# ML estimates (not simulated directly)

Formula & Space group & Case & Functional & Remark & Result \\
\hline
TaMnBi & P4/nmm & (110) facet & ML-r2SCAN & - & surface energy 0.70 J/m2 \\
Rh$_{2}$P on H-terminated diamond(110) & - & - & ML-r2SCAN & - & interface energy 0.64 J/m² \\
germanium disulphide & P4$_{2}$/nmc & substitutional aluminum impurity at the germanium site, under the most favorable growth conditions for the defect & ML-r²SCAN+rVV10 with HSE06 band edges & further charges may be stable & formation energy with Fermi level in mid gap 0.33 eV \\
Tl$_{2}$CuCoBr$_{6}$ & C2/m & - & ML-HSE06 & - & predicted band gap 1.07 eV \\
Pd$_{5}$B$_{2}$ on Si(001), with segregated Sr & - & - & ML-r²SCAN with HSE06 band edges & this method failed a lab check & electron barrier 0.45 eV \\
LaAsN4 & P21/m & (100) surface & ML-r2SCAN & - & ionization energy 5.52 eV \\
R$\bar{3}$m CdCl$_{2}$(0001)/Pn$\bar{3}$m Cu$_{2}$O(110) & - & - & ML-r²SCAN+rVV10 with HSE06 band edges & - & valence offset (film less substrate) -3.92 eV \\
Hf$_{2}$Ni on AlN(10$\bar{1}$0) & - & - & ML-r²SCAN with HSE06 band edges & this method failed a lab check & electron barrier 2.55 eV \\
BiTmS$_{3}$ & R3 & - & ML-HSE06 with spin-orbit coupling & 4f levels left out & predicted band gap 2.15 eV \\
Cd$_{x}$Mg$_{1-x}$Se (x = 0.1875)/GaAs heterojunction, strained to Al$_{0.5}$Ga$_{0.5}$As (001) & - & - & ML-HSE06 + SOC & this method failed a lab check & hole barrier from the first layer into the second -1.50 eV \\
Zn$_{3}$FeCr$_{8}$Se$_{16}$ & Pna2$_{1}$ & - & ML-r2SCAN & without LO-TO splitting & highest zone-center phonon frequency 291 cm-1 \\
Ba$_{2}$AgPdO$_{6}$ & I4/m & - & ML-r²SCAN+U & - & shear modulus 38.8 GPa \\
RuO$_{2}$ on Si(001) & - & - & ML-r2SCAN & - & interface energy -4.56 J/m² \\
In$_{x}$Ga$_{1-x}$As (x = 0.25)/GaAs$_{1-x}$P$_{x}$ (x = 0.0625) heterojunction, strained to GaAs (001) & - & - & ML-HSE06 + SOC & this method failed a lab check & hole barrier from the first layer into the second 0.13 eV \\
KBaGaC$_{6}$ & P$\bar{3}$m1 & - & ML-PBEsol & - & phonon-limited resistivity at 300 K 13.1 μΩ cm \\
GdBiCuO$_{4}$ & I4mm & - & ML-r²SCAN+U & - & mean electron effective mass 0.89 m_e \\